# Predictions of a model fitted to DFT for materials that may not exist (not simulated directly)

Ca4CuLa [C2/c]; ML-r2SCAN; intensity reflection coefficient at 633 nm 67.8 %
Sb3NiO [Pm-3m]; ML-r2SCAN; intensity reflection coefficient at 633 nm 63.2 %